Learned estimates of DFT results for known or invented materials (not first-principles results).

crystal  space group  functional  electron m* (∥ c) [m_0]
Al5Cl10Cu2F5In3  Pm  ML-r2SCAN+U  3.0
GaInO6Te  P-31c  ML-DFT (r2SCAN)  0.265
Mg2Ga6Hg4O15  Ibam  ML-DFT (r2SCAN)  0.252
Br5CaNa2Rb  I4/mcm  ML-r2SCAN+rVV10  0.39
CsGdHfI6  P312  ML-r2SCAN+U+rVV10  8.3
CeGa2O8Te  P63mc  ML-r2SCAN+U  35
Cl4K2OS  Cmcm  ML-DFT (r2SCAN)  3.7
Ho2(CO3)(OH)4  P21/c  ML-r2SCAN+rVV10  1.22
CaPbF4  P4/nmm  ML-r2SCAN+rVV10  1.32
F5Fr2OW  I4mm  ML-r2SCAN+U  7.8
CaLaPTe2Se  Cmcm  ML-r2SCAN+rVV10  1.54
H4K2Pt  C2  ML-r2SCAN+rVV10  0.93
NbO16PbSc3Ti4  P-1  ML-DFT (r2SCAN)  3.6
MnSe4Tl6  P63mc  ML-r2SCAN+rVV10  0.35
O8ScTi3  P-1  ML-r2SCAN+U  5.7
BiSnF5  P212121  ML-r2SCAN+rVV10  1.53
CrLa2O5  Pnma  ML-r2SCAN+U  13.8
AgScSnTe3  Pnma  ML-r2SCAN+rVV10  0.96
F2O17Re3SbSr5  P21  ML-DFT (r2SCAN)  9.1
AsBr3Y2  C2  ML-DFT (r2SCAN)  0.52
Ca2O7Rb2Ti2  P-3m1  ML-DFT (r2SCAN)  5.6
RbTe2Tm  R-3m  ML-r2SCAN+rVV10  0.63
Cs8PaNb3S22  Pca21  ML-r2SCAN+rVV10  11.3
AsCaHSr  P4/nmm  ML-DFT (r2SCAN)  0.85
H2Ra  R-3m  ML-DFT (r2SCAN)  0.48
Na2O7Pb2Sn2  P-3  ML-DFT (r2SCAN)  0.69
AuO2Y  P63/mmc  ML-DFT (r2SCAN)  0.76
CaF6RuTl  P312  ML-r2SCAN+rVV10  30
Ge2N6RaScTa  P-1  ML-DFT (r2SCAN)  1.01
Na2SbScSe4  P2/m  ML-r2SCAN+rVV10  1.02
AgBaBrO2Sr  R-3m  ML-r2SCAN+rVV10  1.19
As6I2MgO18Sr3  P3  ML-DFT (r2SCAN)  0.51